ML-r2SCAN+rVV10 with HSE06 band edges predicts that Sn on Sb's site in RbSb2 in C2/m (remark: further charges may be stable) has a transition level above valence band (0/-1) of 0.13 eV.